Neural-network predictions for real and hypothetical materials

According to ML-r²SCAN, Si15Sn5Se24 (Cmcm) has an E<sub>form</sub> of -0.38 eV/atom.

At the ML-HSE06 + spin-orbit coupling level, the junction between Al<sub>0.25</sub>Ga<sub>0.75</sub>As<sub>0.6875</sub>P<sub>0.3125</sub> and In<sub>0.375</sub>Ga<sub>0.625</sub>As<sub>0.25</sub>P<sub>0.75</sub> on GaAs<sub>0.5</sub>P<sub>0.5</sub>(001) (remark: this method failed a lab check) shows a conduction-band edge of In<sub>0.375</sub>Ga<sub>0.625</sub>As<sub>0.25</sub>P<sub>0.75</sub> above that of Al<sub>0.25</sub>Ga<sub>0.75</sub>As<sub>0.6875</sub>P<sub>0.3125</sub> of -0.17 eV.

At the ML-r²SCAN level, titanium dioxide (010) (No. 61) (from the bulk band edges) shows an IP of 8.01 eV.

At the ML-r²SCAN with HSE06's shift level, amorphous Sn<sub>26</sub>Ga<sub>23</sub>Bi<sub>13</sub>Ge<sub>38</sub> alloy (at.%) (remark: a learned potential made the glass; this method failed a lab check) shows a predicted Tauc band gap of 0.33 eV.

At the ML-BEEF-vdW, on RPBE's structures level, W<sub>14</sub>AgCu<sub>7</sub>Er<sub>2</sub> (001) (No. 2) shows a BEEF-vdW hydrogen adsorption energy E<sub>ads</sub> of -0.30 eV.

According to ML-r²SCAN+rVV10, a-(TeO<sub>2</sub>)<sub>0.547</sub>(La<sub>2</sub>O<sub>3</sub>)<sub>0.242</sub>(SiO<sub>2</sub>)<sub>0.211</sub> (remark: a learned potential made the glass) has a Young's modulus (Y) of 53 GPa.

According to ML-r²SCAN+rVV10, CaBa<sub>3</sub>Te<sub>2</sub>S<sub>3</sub> (No. 176) has a predicted band gap E<sub>g</sub> of 0.44 eV.

According to ML-r²SCAN with HSE06 band edges, a Mo atom occupying a vanadium lattice site (Mo<sub>V</sub>) in calcium metavanadate (No. 12) (remark: further charges may be stable) has a trap level E<sub>t</sub> − E<sub>v</sub> (0/+) of 3.39 eV.